Rough figures, taken from calculations and perturbed at random

| crystal | symmetry | case | method | result |
|---|---|---|---|---|
| HfO2 | Pca21 | Sc on Hf's site next to Si on Hf's site | approximate HSE06 | association energy (positive = bound) for Sc_Hf⁻¹ + Si_Hf⁰ → (Sc_Hf-Si_Hf)⁻¹ 0.1 eV |
| elemental silicon (Si) | - | Ga_Si–Niᵢ | approximate HSE06 | association energy (positive = bound) for Ga_Si⁻¹ + Niᵢ⁰ + h⁺ → (Ga_Si-Niᵢ)⁰ 0.28 eV |